Approximate values from a learned model (not calculations).

IrLaGe in P213, No. 198, (201) surface by ML-DFT-r2SCAN => surface energy per unit area 1.3 J/m^2
BiAgCs2F6 in Fm-3m, No. 225 by ML-DFT-r2SCAN => estimated band-gap energy 3.3 eV
Bi2BaB4S10 in P21/c, No. 14 by ML-DFT-r2SCAN => optical dielectric constant 6.9
melt-quenched amorphous Ga–Sb–Te (10 at.% Ga, 14 at.% Sb and 76 at.% Te) by ML-r²SCAN+rVV10 (remark: a learned potential made the glass) => energy of formation from the elements 0.0 eV atom⁻¹
Th3AsN3 in R-3, No. 148, neutral vacant As site (Va_As), As-rich conditions by ML-DFT-r2SCAN => formation energy E_f 3.3 eV
LaAlxIn1−xO3 (x = 0.25)/CaZrO3 heterojunction on a (001) PbTiO3 substrate by an ML model of a dielectric-dependent hybrid+SOC (remark: this method failed a lab check) => band offset CBM(second layer) − CBM(first layer) 0.1 eV
BeZnSe2 in I-42d, No. 122, substitutional Mg on the Zn site (Mg_Zn) by ML-r²SCAN with HSE06 band edges (remark: further charges may be stable) => (+1/0) level relative to the valence band maximum 0.0 eV
Mn2CaBaO5 in P4/mmm, No. 123 by ML-r²SCAN+U (remark: without LO-TO splitting) => ω_max(Γ) 608 cm-1
KNbO3/KTaxSb1−xO3 (x = 0.5) heterojunction on a (001) SrTiO3 substrate by an ML model of a dielectric-dependent hybrid+SOC (remark: this method failed a lab check) => band offset VBM(first layer) − VBM(second layer) 0.6 eV
CaSn3O4 in P-62c, (10-10) surface by ML-RPBE => N adsorption energy (RPBE) 1.8 eV
AuRhReTi3Hf2 in P4/m, No. 83 by ML-DFT-r2SCAN => heat of formation -0.5 eV atom⁻¹
K0.5Ag0.5Ta0.75Nb0.25O3/SrTiO3 on LaSc0.75In0.25O3(001) by an ML model of a dielectric-dependent hybrid+SOC (remark: this method failed a lab check) => band offset CBM(second layer) − CBM(first layer) 0.1 eV